Machine-learning estimates, not calculations

formula; theory; remark; W_sep [J/m2]
film of trigonal ZrTe2 (0001) on cubic LaPd3 (100); estimated r2SCAN+rVV10; -; 1.32
film of cubic Th (111) on hexagonal Zr3Al3C5 (0001); estimated r2SCAN+rVV10; -; 2.55
K2NiF4-type Sr2TiO4 (001) with a Ce (001) overlayer; estimated r2SCAN+rVV10; this method failed a lab check: a work of adhesion's change between two substrates; 1.48
film of tetragonal ZnGa2Se4 (001) on tetragonal Cu2ZnGeSe4 (001); estimated r2SCAN+rVV10; -; 0.93
P63/mmc ZrNi3(0001) on I4/mcm Zr2Ni(110); estimated r2SCAN+rVV10; -; 4.57
Fm-3m BaTe(100) on P213 RuGe(100); estimated r2SCAN+rVV10; -; 1.48
P42/mnm RuO2(101) on Pnma Cr3C(010); estimated r2SCAN+rVV10; -; 5.71
film of cubic TbAs (100) on hexagonal YSi2 (11-20); estimated r2SCAN+rVV10; -; 1.08
Tl(0001) on B-ended VB2(0001) (aluminium diboride structure); estimated r2SCAN+rVV10; this method has passed no lab check, and failed one on pairs that react; 1.58
I4/mmm TiAl3(001) on P63mc ZnO(11-20); estimated r2SCAN+rVV10; this method failed a lab check: work of separation; 2.71
C40-type TaSi2 (10−11) with a Pt3Sn (111) overlayer; estimated r2SCAN+rVV10; this method has passed no lab check, and failed one on pairs that react; 3.47
Pm-3m PrMg(100) on P4/mmm MnPd(101); estimated r2SCAN+rVV10; -; 2.83